(01-11) Bi2O3 surface (P-3m1), from the bulk band edges | ML-r²SCAN | E_vac − E_VBM 4.86 eV
Ca6PdIn5 (Immm), (107) surface | ML-RPBE | ΔE_H (RPBE) -0.42 eV
(010) BaHf2GeS6 surface (Pmc21) | ML-r2SCAN+rVV10 | E_vac − E_VBM 5.65 eV
(001) Ga2Zr2O7 surface (C2/m) | ML-r²SCAN | E_vac − E_VBM 7.46 eV
monolayer phosphorene on graphite | ML-r2SCAN+rVV10 with HSE06 band edges (remark: this method failed a lab check) | Schottky barrier Φn 0.74 eV
Ti7InCoB4Rh10 (P-62m) | ML-r²SCAN | plasma frequency ωp 2.45 eV
AgInTeSe (Cc), N_Te center, Δμ at the growth limit of lowest defect ΔHf | ML-r2SCAN+rVV10 with HSE06 band edges (remark: further charges may be stable) | defect formation energy with EF halfway between the VBM and CBM 3.41 eV
Sr3Ga2O6 (R-3m) | ML-r2SCAN+U | conduction-band effective mass 0.39 m_0
Hf12ZrSc7Al4 (P-62m) | ML-r²SCAN | plasma frequency ωp 2.21 eV
Cs3Sr2NpUO9 (P-1) | ML-r²SCAN | ΔHf -2.95 eV atom⁻¹
monolayer SnS2 contacted by TaSe2 | ML-r2SCAN+rVV10 with HSE06 band edges (remark: this method failed a lab check) | Schottky barrier Φn 0.65 eV
RuVO4 (P-4) | ML-GGA-PBEsol | room-temperature resistivity 61 μΩ-cm
PdIn in contact with Si(110), with interfacial Zr | ML-r2SCAN with HSE06 band edges (remark: this method failed a lab check) | Schottky barrier Φn 0.53 eV
La2Rh2Ga (C2/c) | ML-r²SCAN | elastic shear modulus 21.2 GPa
KBaInP2 (C2/m) | ML-G0W0 with spin-orbit coupling | estimated bandgap 1.66 eV
SrLaPt (Pnma), neutral V_Pt center, under platinum-rich conditions | ML-r²SCAN | E_form 3.20 eV